Formula	Symmetry	Functional	E_f [eV atom⁻¹]
Sc7Al10Se2	P-31m	ML-DFT-r2SCAN	-0.70